# Learned estimates of DFT results for possibly hypothetical materials

[ML-r²SCAN] Zn4AlO5 in I-4: electronic density of states at the Fermi level N(E_F) = 0.108 per eV per atom
[ML-r²SCAN] Li3Sc2Se2 in #166: minimum unscreened plasma energy over polarizations = 1.06 eV
[ML-r²SCAN] AlHf2Ir5 in #55: imaginary part of the interband dielectric function at 3 eV = 24.0
[ML-r²SCAN] Pt2Sb in #63: density of states at the Fermi level with spin-orbit coupling = 0.480 per eV per atom
[ML-HSE] AlCa2N3 in #2: refractive index = 2.18
[ML-r²SCAN] CeIn2 in #227: mean atomic volume = 27.1 Å³/atom
[ML-r²SCAN shifted to the HSE06 gap] F8Li2RbU in #14: direct absorption onset at α = 1 μm⁻¹ = 5.50 eV
[ML-r²SCAN] NbO(PO4) in P4/n, at 300 K: heat-capacity-weighted anharmonic linewidth (% of frequency) = 1.35